Neural-network predictions for known or invented materials (not simulated directly):

Calculations on a-Si–Al–O–N (27.9 at.% Si, 9.3 at.% Al, 49 at.% O and 13.8 at.% N) with ML-r²SCAN (remark: a learned potential made the glass) yield a formation energy of -2.5 eV/atom.
With ML-r2SCAN+rVV10, we obtain for Ga₂I₃ (space group P2₁/c) a bulk modulus of 12 GPa.
With ML-r2SCAN+rVV10, we obtain for AuBr₂ (space group P-1) an estimated band gap of 0.6 eV.
With ML-r2SCAN+U, we obtain for CaF₆NiZn (space group P-31c) (remark: without LO-TO splitting) a highest zone-center phonon of 488 cm-1.